Estimated by a model fitted to DFT

crystal  space group  case  method  remark  result
3C-SiC  F-43m  Be on Si's site next to Se on Si's site  surrogate DFT-HSE06  shallow levels aren't counted  charge-state transition level (0/+) referenced to the VBM 0.39 eV
polar orthorhombic HfO2  Pca21  (Si_Hf–Ca_Hf) defect complex  ML-predicted DFT-HSE06  -  complex binding energy for EF = Ev + Eg/2 (positive if bound) 0.58 eV
NiSi2  Fm-3m  Ga migration by the vacancy mechanism, fluorite-type, on Si's site, paired with a vacancy of Si  surrogate DFT-r2SCAN  -  migration barrier 1.67 eV
InGaZnO4  P2/m  (Y_Ga–Ge_Ga) defect complex, chemically ordered alloy  estimated DFT-HSE06  -  complex binding energy for Ge_Ga^+ + Y_Ga^0 → (Ge_Ga-Y_Ga)^+ (positive if bound) 0.07 eV
Al2O3  R-3c  migration of the Pd interstitial, corundum, q = +1  surrogate DFT-r2SCAN  -  migration barrier 1.94 eV
Si  Fd-3m  migration of the Mg interstitial, diamond-cubic, q = 0  estimated DFT-HSE06  -  migration barrier 1.23 eV
ZnO  P63mc  diffusion of the Ti_Zn-V_Zn complex, wurtzite, q = 0  surrogate DFT-r2SCAN  -  migration barrier 1.46 eV
alpha-quartz SiO2  P3221  (P_O–Na_Si) defect complex  surrogate DFT-HSE06  shallow levels aren't counted  charge-state transition level (0/+) referenced to the VBM 2.86 eV
Cu2O  Pn-3m  Te on O's site next to interstitial C  surrogate DFT-HSE06  -  complex binding energy for neutral pair from neutral constituents (positive if bound) 0.74 eV
Sc2O3  Ia-3  W migration by the interstitial mechanism, bixbyite, charge +3  estimated DFT-r2SCAN  -  migration barrier 2.28 eV
zinc-blende GaAs  F-43m  (H_i–Ni_Ga) defect complex  ML-estimated DFT-HSE06  -  complex binding energy for Ni_Ga^- + H_i^+ → (Ni_Ga-H_i)^0 (positive if bound) 0.87 eV
BN  F-43m  Mg on B's site next to a vacancy of B  estimated DFT-HSE06  shallow levels aren't counted  charge-state transition level (3-/2-) referenced to the VBM 3.61 eV
zinc-blende SiGe  F-43m  (Sb_Ge–Ni_Ge) defect complex, chemically ordered alloy  surrogate DFT-HSE06  -  complex binding energy for neutral pair from neutral constituents (positive if bound) 0.97 eV
monoclinic ZrO2  P21/c  (Ni_i–Ag_Zr) defect complex  estimated DFT-HSE06  shallow levels aren't counted  charge-state transition level (-/0) referenced to the VBM 1.73 eV
wurtzite AlN  -  (Al_i–S_N) defect complex  ML-DFT-HSE06  -  complex binding energy for EF = Ev + Eg/2 (positive if bound) -1.56 eV
LiTaO3  R3c  migration of the Ru interstitial, rhombohedral, q = 0  ML-predicted DFT-r2SCAN  -  migration barrier 1.24 eV
HfZrO4  Pc  Sb on Hf's site next to Ti on Hf's site, an ordered alloy  ML-DFT-HSE06  shallow levels aren't counted  charge-state transition level (0/+) referenced to the VBM 3.59 eV
diamond-cubic Ge  Fd-3m  O on Ge's site next to Sb on Ge's site  surrogate DFT-HSE06  -  complex binding energy for O_Ge^0 + Sb_Ge^+ → (O_Ge-Sb_Ge)^+ (positive if bound) 1.02 eV
CaF2  Fm-3m  (Sc_Ca–P_F) defect complex  ML-DFT-HSE06  shallow levels aren't counted  charge-state transition level (+/2+) referenced to the VBM 3.27 eV
wurtzite GaN  P63mc  interstitial F next to interstitial Fe  estimated DFT-HSE06  -  complex binding energy for n-type limit, EF = Ec (positive if bound) 0.47 eV
A-type La2O3  -  (Mg_La–Ag_La) defect complex  ML-DFT-HSE06  -  complex binding energy for EF = Ev + Eg/2 (positive if bound) 0.02 eV
C  Fd-3m  migration of the Ti interstitial, diamond-cubic, q = +1  ML-estimated DFT-r2SCAN  -  migration barrier 2.38 eV
alpha-quartz GeO2  P3121  Al on Ge's site next to Li on Ge's site  ML-predicted DFT-HSE06  -  complex binding energy for Fermi level at the host's own trapped hole's level (positive if bound) 1.35 eV
AlAs  F-43m  migration of the Ta interstitial, zinc-blende, q = +4  ML-estimated DFT-HSE06  -  migration barrier 2.25 eV
monoclinic Ga2O3  -  (Fe_i–Be_Ga) defect complex  ML-estimated DFT-HSE06  shallow levels aren't counted  charge-state transition level (+/2+) under the CBM 3.74 eV
SnO  P4/nmm  migration of the Mo interstitial, tetragonal, q = +1  estimated DFT-r2SCAN  -  migration barrier 0.9 eV
CdTe  F-43m  migration of the Ti interstitial, zinc-blende, q = 0  estimated DFT-HSE06  -  migration barrier 0.93 eV
Pt  Fm-3m  migration of the H interstitial, fcc  ML-predicted DFT-r2SCAN  -  migration barrier 0.6 eV
HfSiO4  I41/amd  (Si_Hf–Ga_O) defect complex  surrogate DFT-HSE06  shallow levels aren't counted  charge-state transition level (+/3+) referenced to the VBM 2.78 eV
cubic GaP  -  (Ni_i–Se_P) defect complex  ML-estimated DFT-HSE06  shallow levels aren't counted  charge-state transition level (+/2+) referenced to the VBM 0.05 eV
bixbyite In2O3  -  (Ni_i–Zr_In) defect complex  estimated DFT-HSE06  -  complex binding energy for Zr_In^+ + Ni_i^2+ → (Zr_In-Ni_i)^3+ (positive if bound) -0.83 eV